Surrogate-model predictions

compound; functional; remark; W_sep [J m-2]
Fm-3m CoSi2(111) on P63/mmc NiSb(10-11); ML-estimated r2SCAN+rVV10; -; 2.6
hexagonal NbN (101̄2) on top of orthorhombic Nb₂B₃ (010); ML-estimated r2SCAN+rVV10; -; 3.8
1T-PdTe₂ (0001) on top of hexagonal WSe₂ (0001); ML-estimated r2SCAN+rVV10; this method failed a lab check: work of separation; 0.3
cubic C (100) on top of Ruddlesden-Popper Ca₃Ti₂O₇ (100); ML-estimated r2SCAN+rVV10; -; 2
Fm-3m Au(100) on R-3m RbTbSe2(10-14); ML-estimated r2SCAN+rVV10; this method failed a lab check: work of separation; 0.8
orthorhombic IrGe (011) on top of monoclinic ZrSe₃ (001); ML-estimated r2SCAN+rVV10; this method failed a lab check: work of separation; 0.8
orthorhombic ScAlO₃ (100) on top of cubic ZnAl₂O₄ (110); ML-estimated r2SCAN+rVV10; -; 1.8
hexagonal LaGa₂ (101̄2) on top of zircon-type TaBO₄ (110); ML-estimated r2SCAN+rVV10; this method failed a lab check: work of separation; 1.6
orthorhombic AuSn₄ (010) on top of half-Heusler TmNiSb (100); ML-estimated r2SCAN+rVV10; this method failed a lab check: work of separation; 1.9
body-centered tetragonal In (001) on top of orthorhombic BaSiO₃ (001); ML-estimated r2SCAN+rVV10; this method failed a lab check: work of separation; 0.5
Ce(111) on OsB2(110) (ruthenium diboride structure); ML-estimated r2SCAN+rVV10; this method has passed no lab check, and failed one on pairs that react; 3.7
δ-ZnCl₂ (100) on top of cubic PbS (111); ML-estimated r2SCAN+rVV10; -; 0.3
Pm-3m Ti3AlN(110) on P21/m ZrTe3(001); ML-estimated r2SCAN+rVV10; -; 3.3
In(101) on InTaO4(−111) (wolframite structure); ML-estimated r2SCAN+rVV10; this method failed a lab check: a work of adhesion's change between two substrates; 0.7
Fd-3m LaNi2(110) on P63/mmc Ti2AlN(0001); ML-estimated r2SCAN+rVV10; -; 3.8
Pm-3m ZrRh3(100) on Pbca PdS2(001); ML-estimated r2SCAN+rVV10; this method failed a lab check: work of separation; 2.4
Hf(0001) on La-ended La2SiO5(010) (X1 oxyorthosilicate structure); ML-estimated r2SCAN+rVV10; this method failed a lab check: a work of adhesion's change between two substrates; 1.9
bcc Li (110) on top of orthorhombic Ca₂Si (011); ML-estimated r2SCAN+rVV10; this method failed a lab check: work of separation; 1
hexagonal Ti (101̄0) on top of cubic Ba₃SnO (111); ML-estimated r2SCAN+rVV10; -; 2.3
tetragonal AgGaSe₂ (110) on top of hexagonal LaSeF (101̄4); ML-estimated r2SCAN+rVV10; -; 0.7
rutile IrO₂ (110) on top of zinc-blende ZnTe (100); ML-estimated r2SCAN+rVV10; this method failed a lab check: work of separation; 1.2
trigonal IrGe₄ (0001) on top of cubic TiW (100) [bcc (100)]; ML-estimated r2SCAN+rVV10; -; 4.3
α-Al (111) on top of orthorhombic InVO₄ (010); ML-estimated r2SCAN+rVV10; this method failed a lab check: work of separation; 1.5
monoclinic Bi₂In₄S₉ (100) on top of rhombohedral BaTiO₃ (112̄0); ML-estimated r2SCAN+rVV10; -; 0.7